A fitted model's guesses for possibly hypothetical materials (not first-principles results)

[ML-DFT (r2SCAN)] Ti₂VSn in C2/c: resistivity times mean free path along worst axis = 41.0 ×10⁻¹⁶ Ω m²